formula & method & remark & Schottky barrier Φn [eV] \\
\hline
tantalum carbide on 3C-SiC(001) & ML-r²SCAN with HSE06 band edges & this method failed a lab check & 0.32 \\